Properties predicted by machine learning for real and hypothetical materials

With ML-r2SCAN+rVV10, we obtain for the Ru(10-10)/monolayer GaSe junction a unrelaxed work of separation of 1.25 J/m².

Calculations on Ia-3d Y3Al5O12(110) contacted by Fm-3m TaC(100) with ML-r2SCAN+rVV10 with HSE06 band edges (remark: this method failed a lab check) yield an electron barrier of 1.96 eV.

With ML-DFT-r2SCAN, we obtain for the (10-1) surface of YTaO4 (C2/m) an ionization potential of 6.69 eV.

With an ML model of a dielectric-dependent hybrid + SOC, we obtain for β-In0.25Ga1.75O3/β-Al1.25Ga0.75O3 on β-In0.25Ga1.75O3(010) (remark: this method failed a lab check) an electron barrier from the first layer into the second of 1.40 eV.

Calculations on crystalline NbPt on a-ZrO2 with ML-DFT-r2SCAN (remark: a learned potential made the glass; this method failed a lab check) yield an effective work function of 4.08 eV.

Calculations on Li2TiF6 (R3) with ML-DFT-r2SCAN yield an electronic permittivity by r2SCAN of 2.23.

With ML-DFT-r2SCAN, we obtain for the (121) surface of Sr3Mg4In4 (Immm) a work function of 3.43 eV.

Calculations on crystalline V3WN4 on a-Al2O3 with ML-DFT-r2SCAN (remark: a learned potential made the glass) yield a unrelaxed work of separation of 1.36 J/m².

With ML-r2SCAN+rVV10 with HSE06 band edges, we obtain for K(110) on SiO2(0001) (quartz structure) an electron barrier of 0.63 eV.

Calculations on amorphous Si41K41P18 oxide with ML-r2SCAN with HSE06's shift (remark: a learned potential made the glass; this method failed a lab check) yield a predicted Tauc gap of 6.29 eV.

Calculations on In0.125Ga0.875As/Zn0.5625Cd0.3125Mg0.125Se on GaAs(001) with ML-HSE06 + SOC (remark: this method failed a lab check) yield a hole barrier from the first layer into the second of 0.94 eV.

Calculations on Li_Cd in tetragonal ZnCdS2 (#115) with ML-r2SCAN with HSE06 band edges (remark: further charges may be stable) yield a transition level above valence band (0/-1) of 0.25 eV.

With ML-r2SCAN+rVV10, we obtain for amorphous Nb50Sb12Se38 (remark: a learned potential made the glass) a formation energy of -0.49 eV/atom.

Calculations on Be2Fe/AlGaN2(000-1) with ML-r2SCAN with HSE06 band edges (remark: this method failed a lab check) yield an electron barrier of 1.44 eV.

With ML-r2SCAN+rVV10 with HSE06 band edges, we obtain for monolayer PtTe2 on Pb(100) (remark: this method failed a lab check) an electron barrier of 0.66 eV.

Calculations on the (001) surface of tetragonal Zn4SbTe2F (#121) with ML-DFT-r2SCAN yield an ionization potential of 5.28 eV.

Calculations on cubic Cr4GaAgSe8 (#216) (300 K) with ML-DFT-r2SCAN yield an isotopically pure lattice thermal conductivity of 6.1 W/(m K).

With ML-DFT-r2SCAN, we obtain for the (100) surface of Bi2La2Al2O9 (Pbam) (from the bulk band edges) an ionization potential of 4.82 eV.

With ML-r2SCAN+rVV10, we obtain for K4La28Te9As12S9 (R-3m) a plasma frequency of 2.45 eV.

Calculations on Pnma Ca2GeO4(101) on Pm-3m K3AuO(100) with ML-r2SCAN+rVV10 with HSE06 band edges yield a valence offset (film less substrate) of -3.07 eV.

Calculations on orthorhombic Gd2OSe2 (#71) with ML-r2SCAN+rVV10 yield a hole mass of 0.74 m_e.

Calculations on MgAu2SiSeS3 (P1) with ML-r2SCAN+rVV10 yield an electron effective mass of 0.40 m_e.

With ML-DFT-r2SCAN, we obtain for the (100) surface of monoclinic Pt3Ag5 (#12) a surface energy of 1.27 J/m2.

Calculations on Cs2KEuBr6 (C2) with ML-r2SCAN+rVV10 yield a hole mass of 5.1 m_e.

With ML-r2SCAN+rVV10 with HSE06 band edges, we obtain for a P-31m SrSb2O6(10-11)/P4_2/mnm SnO2(101) junction a valence offset (film less substrate) of -0.71 eV.

With ML-r2SCAN+rVV10 with HSE06 band edges, we obtain for the TiS2/monolayer PbI2 junction (remark: this method failed a lab check) an electron barrier of 1.69 eV.

With ML-DFT-HSE06, we obtain for trigonal Mo2WTe2Se4 (#156) a predicted band gap of 0.79 eV.

With ML-r2SCAN with HSE06 band edges, we obtain for Cu vacancy in SrCuP (P63/mmc) (in the growth that favours it most) (remark: further charges may be stable) a formation energy with Fermi level in mid gap of -0.21 eV.

Calculations on the AlGaSb (6.25% Al)/In0.4375Ga0.5625As0.8125Sb0.1875 interface, pseudomorphic on InAs(001) with ML-HSE06 + SOC (remark: this method failed a lab check) yield an electron barrier from the first layer into the second of -0.79 eV.

With an ML model of the study of a defect (r2SCAN+rVV10, against HSE06's band edges), we obtain for interstitial H in Ag2CdSiTeSe3 (Cm) (remark: further charges may be stable) a defect's formation energy in mid-gap, under the growth that favours it of 1.51 eV.

Calculations on a-As29Ga7Ge21Se43 with ML-r2SCAN+D3 (remark: a learned potential made the glass) yield a formation energy of -0.13 eV/atom.

With ML-DFT-HSE06, we obtain for tetragonal BeMgI4 (#88) a predicted band gap of 4.55 eV.